# Predictions of a model fitted to DFT for materials that may not exist (not simulated directly)

Calculations on a F monovacancy (V_{F}) in Au2 Ca1 F8 (P21/c) with ML-HSE06 (remark: further charges may be stable) yield an acceptor level (0/−) above Ev of 4.14 eV.
Calculations on the (221) surface of Ta8Mg (P42/mnm) with ML-r²SCAN yield a workfunction of 3.88 eV.